Estimates for ideal, clean interfaces

At the ML-estimated r2SCAN+rVV10 level, marcasite-type NiSb2(010)/D0a TaNi3(010) shows a work of separation of 2.9 J/m².

At the ML-estimated r2SCAN+rVV10 level, Ni(111) on NbN(110) (rock salt structure) (remark: this method has passed no lab check, and failed one on pairs that react) shows a work of separation of 3.62 J/m².